A fitted model's guesses for materials that may not exist

Within ML-r2SCAN with HSE06 band edges, N_O in Hf2Al2Ca2O9 (space group Pbcn, #60) (remark: further charges may be stable) is found to have a donor level (0/+1) above Ev of 1.59 eV. Within ML-DFT (r2SCAN), Pd3Ti (space group Pmmn, #59) is found to have a formation energy of -0.63 eV/atom. Within ML-DFT (r2SCAN), the Au3Cu–AlSb(001) interface is found to have an energy per unit interface area of 0.10 J m-2. amorphous Ge–Te–Se–S (30 at.% Ge, 8 at.% Te, 14 at.% Se and 48 at.% S) was studied in an ML model of a learned potential, where its ρ_mass equals 3.09 g cm⁻³. Within ML-DFT (r2SCAN), Pd18InZr4Y (space group Cm, #8) is found to have a shear modulus μ of 70 GPa. a (011)-oriented MoTa2N surface (space group P21/c, #14) was studied in ML-DFT (r2SCAN), where its electron work function equals 3.96 eV. Zn8PN3F4 (space group R-3m, #166) was studied in ML-DFT (r2SCAN), where its mh* equals 1.17 m_0. Within ML-HSEsol, Ga2V2La6O17 (space group R-3, #148) is found to have a predicted band-gap energy of 3.48 eV. Within ML-r2SCAN+rVV10, Tl(10-11) grown on SrSb2O6(11-20) (remark: this method failed a lab check) is found to have a work of separation of 1.23 J m-2. Within ML-r2SCAN with HSE06 band edges, the LaGa2–GaAs(110) interface (remark: this method failed a lab check) is found to have a barrier height ΦBn of 0.55 eV. Within ML-DFT (r2SCAN), V_Zn⁰ in Zn2GeSiAs4 (space group I-4, #82) (Zn-rich conditions) is found to have a defect formation enthalpy ΔHf of 2.39 eV. the Rh2Ge–InAlP2(110) interface was studied in ML-DFT (r2SCAN), where its energy per unit interface area equals 0.36 J m-2.